Predictions of a model fitted to DFT for real and hypothetical materials (not first-principles results)

* La2FeZn6 (Fm-3m): ML-r²SCAN root-mean-square Fermi velocity 3.24 ×10⁵ m/s
* Sc6CoRu5 (Cmmm): ML-r²SCAN root-mean-square Fermi velocity 5.39 ×10⁵ m/s
* Ta2ZrSe7 (C2/m): ML-r2SCAN+rVV10 root-mean-square Fermi velocity 2.88 ×10⁵ m/s
* Sc2Mg2Cu (I4/mmm): ML-r²SCAN root-mean-square Fermi velocity 4.52 ×10⁵ m/s
* Mg2Pt9Zn (P4/mmm): ML-r²SCAN root-mean-square Fermi velocity 4.60 ×10⁵ m/s
* AgCoIrO6 (P-31c): ML-r2SCAN+U root-mean-square Fermi velocity 1.43 ×10⁵ m/s
* Ni5Co5Pt2 (C2/m): ML-r²SCAN root-mean-square Fermi velocity 4.01 ×10⁵ m/s
* SrHfCu2 (P4/mmm): ML-r²SCAN root-mean-square Fermi velocity 4.54 ×10⁵ m/s
* Cr3Sn2Te6 (C2/m): ML-r²SCAN root-mean-square Fermi velocity 3.92 ×10⁵ m/s
* ZnGa2Fe (Pm-3m): ML-r²SCAN root-mean-square Fermi velocity 5.29 ×10⁵ m/s
* Ca8Mg4Ag3Ge16Ru9 (Pmn21): ML-r²SCAN root-mean-square Fermi velocity 3.50 ×10⁵ m/s
* Sc3SnSb3Te5 (P4/mmm): ML-r²SCAN root-mean-square Fermi velocity 8.2 ×10⁵ m/s
* ReMnB4 (Pmma): ML-r²SCAN root-mean-square Fermi velocity 3.52 ×10⁵ m/s
* La2Mg2Cu (Ibam): ML-r²SCAN root-mean-square Fermi velocity 2.69 ×10⁵ m/s
* Zr2Ni2Pb (C2/c): ML-r²SCAN root-mean-square Fermi velocity 2.49 ×10⁵ m/s
* KCu2Se2 (I4/mmm): ML-r²SCAN root-mean-square Fermi velocity 3.60 ×10⁵ m/s
* La4Ag27Bi8Au9 (P-3m1): ML-r²SCAN root-mean-square Fermi velocity 5.27 ×10⁵ m/s
* Sc6Ni2Ag (Immm): ML-r²SCAN root-mean-square Fermi velocity 1.35 ×10⁵ m/s
* Cr3Pt4Si4 (Immm): ML-r²SCAN root-mean-square Fermi velocity 3.24 ×10⁵ m/s
* Ca3Cu6Bi5 (Immm): ML-r²SCAN root-mean-square Fermi velocity 5.78 ×10⁵ m/s
* Sc6CrCu2As3S6 (P4/mmm): ML-r²SCAN root-mean-square Fermi velocity 5.03 ×10⁵ m/s
* Sr6Pd2Tl (Immm): ML-r²SCAN root-mean-square Fermi velocity 2.93 ×10⁵ m/s
* CoIr2P (P6222): ML-r²SCAN root-mean-square Fermi velocity 2.25 ×10⁵ m/s
* Nb5Co3 (P4/mmm): ML-r²SCAN root-mean-square Fermi velocity 3.85 ×10⁵ m/s